Learned estimates of DFT results for known or invented materials

## Ag8Al7MoF32 in P-1
ML-r2SCAN results
static dielectric constant κ: 7.2

## Ba4Ta3Al7Zn9Cu3 in Cm
ML-r2SCAN results
plasma frequency ω_p: 2.37 eV

## calcium molybdenum oxide (CaMo₂O₄) in Pba2
ML-r2SCAN results
hole eff. mass: 6.9 m0

## lanthanum beryllate in C2/c
ML-r2SCAN results
m_e*: 2.41 m0

## NbNi4N2 in P42/mnm
ML-r2SCAN results
average linear thermal expansion coefficient at room temperature: 9.0 10⁻⁶/K

## bismuth magnesium sulfide (Bi₂MgS₄) in C2/m, Sn_Bi center
an ML model of the study of a defect (r2SCAN+rVV10, against HSE06's band edges, with one trapped carrier's self-interaction removed) results
remark: further charges may be stable
E_f(defect) at E_F = (E_V + E_C)/2 for the most favorable chemical potentials: 0.44 eV

## Ca₃Ho₃MnRu₂ intermetallic in P6̄2m
ML-r2SCAN results
enthalpy of formation: -0.10 eV/atom

## Sr2Pt3AuBi4 in P-4m2
ML-r2SCAN+rVV10 results
plasma frequency ω_p: 3.92 eV